Estimates for ideal, clean interfaces

Compound	Theory	Work of separation [J/m²]
tetragonal TiAl(110)/tetragonal FePt(100) interface	ML-predicted r²SCAN+rVV10	4.83